Output of a DFT surrogate for known or invented materials

[ML-DFT (r2SCAN)] Y2NiPdC(105) slab [P4/mmm, #123]: work function = 3.17 eV
[ML-DFT (r2SCAN)] Ru5GaAl6(015) slab [Immm, #71]: work function = 4.58 eV